NaCa₂SbCl₈ (space group P2/m, No. 10); ML-r²SCAN+rVV10; hole mass 2.05 m_e
La₃Ir₄Ga₇ (space group C2/m, No. 12); ML-DFT (r2SCAN); predicted band gap 0.00 eV
alpha-La₂W₂O₉, interstitial bromine (Brᵢ); an ML model of the study of a defect (r²SCAN, against HSE06's band edges, with one trapped carrier's self-interaction removed) (remark: further charges may be stable); defect's formation energy in mid-gap, under the growth that favours it 3.86 eV
Zr₃TiAg₂Se₂O₁₅ (space group C2/m, No. 12); ML-DFT (r2SCAN); bulk modulus 108 GPa
SnMo₂O₆ (space group P2₁/c, No. 14), (001) facet; ML-DFT (r2SCAN); ionization potential 5.26 eV
NbV₂Sn (space group Ama2, No. 40), (010) facet; ML-DFT (r2SCAN); surface energy 1.93 J/m²
ErAu on AlGaAs2(001); ML-DFT (r2SCAN); interface energy -0.20 J/m²
Ga₉Sn₂GeRh₁₂ (space group I4̄2m, No. 121); ML-DFT (r2SCAN); plasma frequency 4.12 eV
amorphous Te74Zr20Ta6 oxynitride with 10% N; ML-r²SCAN with HSE06's shift (remark: a learned potential made the glass; this method failed a lab check); predicted Tauc gap 3.42 eV
PdSeO bilayer; ML-r²SCAN+rVV10 (remark: this method failed a lab check); work of separation 0.444 J/m²
GaSi3C3P (space group Pm); ML-DFT (r2SCAN) (remark: without LO-TO splitting); top optical phonon 823 cm⁻¹
Mg₄Ag₅Zn (space group P4/mmm, No. 123); ML-DFT (r2SCAN); shear modulus 29.9 GPa
Sr₂CdWO₆ (space group P2₁/c, No. 14); ML-DFT (r2SCAN); static permittivity 23.2
CuIn₃Se₅ (space group P1, No. 1); ML-r²SCAN+rVV10; mean lattice thermal conductivity with one isotope of each element at 300 K by the Boltzmann equation in r2SCAN 3.3 W/(m K)
AgCaTiRuO₆ (space group Pmmm, No. 47); ML-DFT (r2SCAN); bulk modulus 192 GPa
Pr₃NbO₄Br₆ (space group P6₃/m, No. 176); ML-r²SCAN+rVV10; hole mass 2.27 m_e
amorphous In45W37Cu18 oxide; ML-r²SCAN with HSE06's shift (remark: a learned potential made the glass; this method failed a lab check); predicted Tauc gap 3.73 eV
Li₂₄Os₄S₃O₂₁ (space group Pm3̄, No. 200); ML-r²SCANh; predicted band gap 1.52 eV
orthorhombic YBO₃(100)/orthorhombic BaPdS₂(010); ML-r²SCAN+rVV10 (remark: this method failed a lab check); work of separation 0.97 J/m²
Si₂₅.₁Al₁₂.₇Y₂O₃₆.₁N₂₄.₁ glass; ML-hybrid DFT (HSE06) (remark: a learned potential made the glass); predicted gap with tail states 4.44 eV
CCl₃F (space group Pnma, No. 62), (001) facet; ML-r²SCAN+rVV10; surface energy 0.08 J/m²
Co3V2O8 (space group Cmc21), at 300 K; ML-r²SCAN+U; isotopically pure lattice thermal conductivity 6.9 W/(m K)
Zn₂Si₂AsP₃ (space group C2, No. 5), holmium replacing zinc (Ho_{Zn}), in the growth that favours it most; ML-r²SCAN with HSE06 band edges (remark: further charges may be stable); formation energy with Fermi level in mid gap 2.41 eV
PbSr₄O₅ (space group R3̄m, No. 166); ML-DFT (r2SCAN); bulk modulus 94 GPa
amorphous La48Ta47Ba5 oxide; ML-r²SCAN with HSE06's shift (remark: a learned potential made the glass; this method failed a lab check); predicted Tauc gap 5.13 eV
silver-silicon-selenium glass (17 at.% Ag, 34 at.% Si and 49 at.% Se); ML-r²SCAN+rVV10 (remark: a learned potential made the glass); formation energy -0.18 eV/atom
W (space group P63/mmc), dilute C solute; ML-DFT (r2SCAN); heat of solution from its element 2.37 eV
Ti5Mg2C3 (space group R-3m); ML-DFT (r2SCAN); energy of formation -0.63 eV per atom
Sr₂Pd₂Ge (space group Fdd2, No. 43); ML-hybrid DFT (HSE06); predicted band gap 0.00 eV
SrNb₂Ga₂ (space group P4/nmm, No. 129), (201) facet; ML-DFT (r2SCAN); work function 3.38 eV
In₂₄.₂Si₁₇.₅O₃₂N₂₆.₂ glass; ML-r²SCAN+rVV10 (remark: a learned potential made the glass); density 5.31 g/cm³
SrLaNiRuO₆ (space group Pc, No. 7); ML-r²SCAN, quasi-harmonic to first order; mean linear thermal expansion at 300 K by r2SCAN 8.4 10⁻⁶/K